Surrogate-model predictions

| formula | symmetry | case | functional | migration barrier [eV] |
|---|---|---|---|---|
| cubic In$_{2}$O$_{3}$ (indium oxide) | Ia$\bar{3}$ | sodium–vacancy pair moving on the indium sublattice, bixbyite, net charge -5 | ML-estimated r2SCAN meta-GGA | 1.95 |
| tetragonal HfSiO$_{4}$ (hafnium silicate) | I4$_{1}$/amd | sulfur–vacancy pair moving on the oxygen sublattice, zircon-type, doubly negative | surrogate HSE06 hybrid DFT | 4.57 |
| tetragonal SnO$_{2}$ (tin dioxide) | P4$_{2}$/mnm | vanadium hopping between interstitial positions, rutile, doubly positive | surrogate r2SCAN meta-GGA | 1.01 |
| SiC | F-43m | N migration by the vacancy mechanism, 3C, on Si's site, paired with a vacancy of Si, charge -1 | ML-HSE06 hybrid DFT | 5.79 |
| cubic Si (silicon) | Fd$\bar{3}$m | zinc–vacancy pair moving on the silicon sublattice, diamond-cubic, net charge 0 | ML-estimated r2SCAN meta-GGA | 1.33 |
| InP | F-43m | Y migration by the interstitial mechanism, zinc-blende, charge +1 | ML-predicted HSE06 hybrid DFT | 1.28 |
| cubic AlAs (aluminum arsenide) | F$\bar{4}$3m | rhenium hopping between interstitial positions, zinc-blende, singly positive | ML-predicted r2SCAN meta-GGA | 1.44 |
| GeO2 | P3121 | Mo migration by the interstitial mechanism, α-quartz, charge +2 | estimated HSE06 hybrid DFT | 1.07 |
| rhombohedral LiTaO$_{3}$ (lithium tantalate) | R3c | cobalt hopping between interstitial positions, rhombohedral, doubly positive | ML-estimated HSE06 hybrid DFT | 1.9 |
| monoclinic ZrO$_{2}$ (zirconia) | P2$_{1}$/c | yttrium hopping between interstitial positions, monoclinic, triply positive | ML-HSE06 hybrid DFT | 2.18 |
| tetragonal TiO$_{2}$ (titanium dioxide) | P4$_{2}$/mnm | antimony hopping between interstitial positions, rutile, triply positive | surrogate r2SCAN meta-GGA | 1.5 |
| GaP | F-43m | F migration by the interstitial mechanism, zinc-blende, charge +1 | ML-predicted HSE06 hybrid DFT | 2.14 |
| cubic ZnS (zinc sulfide) | F$\bar{4}$3m | molybdenum hopping between interstitial positions, zinc-blende, net charge +4 | ML-estimated r2SCAN meta-GGA | 1.44 |
| Y2O3 | Ia-3 | vanadium migration by the interstitial mechanism, bixbyite, charge 0 | ML-estimated r2SCAN meta-GGA | 1.77 |
| cubic C (carbon) | Fd$\bar{3}$m | iron hopping between interstitial positions, diamond-cubic, triply positive | surrogate HSE06 hybrid DFT | 1.84 |
| cubic ZnSe (zinc selenide) | F$\bar{4}$3m | cobalt hopping between interstitial positions, zinc-blende, net charge 0 | surrogate r2SCAN meta-GGA | 0.3 |
| rhombohedral Al$_{2}$O$_{3}$ (alumina) | R$\bar{3}$c | iron hopping between interstitial positions, corundum, net charge 0 | surrogate HSE06 hybrid DFT | 2.15 |
| tetragonal ZrSiO$_{4}$ (zirconium silicate) | I4$_{1}$/amd | tantalum hopping between interstitial positions, zircon-type, triply positive | ML-HSE06 hybrid DFT | 0.64 |
| orthorhombic HfO$_{2}$ (hafnium oxide) | Pca2$_{1}$ | iron hopping between interstitial positions, polar orthorhombic, net charge 0 | surrogate r2SCAN meta-GGA | 1.57 |
| cubic ZnTe (zinc telluride) | F$\bar{4}$3m | carbon hopping between interstitial positions, zinc-blende, doubly negative | ML-HSE06 hybrid DFT | 0.91 |
| hexagonal AlN (aluminum nitride) | P6$_{3}$mc | arsenic–vacancy pair moving on the nitrogen sublattice, wurtzite, triply positive | estimated HSE06 hybrid DFT | 3.49 |
| orthorhombic Si$_{2}$N$_{2}$O (disilicon dinitride oxide) | Cmc2$_{1}$ | platinum hopping between interstitial positions, orthorhombic, singly positive | ML-predicted r2SCAN meta-GGA | 0.8 |
| cubic GaSb (gallium antimonide) | F$\bar{4}$3m | gold hopping between interstitial positions, zinc-blende, singly positive | surrogate r2SCAN meta-GGA | 0.34 |
| cubic Rh (rhodium) | Fm$\bar{3}$m | lithium–vacancy pair moving on the rhodium sublattice, fcc | ML-predicted r2SCAN meta-GGA | 1.52 |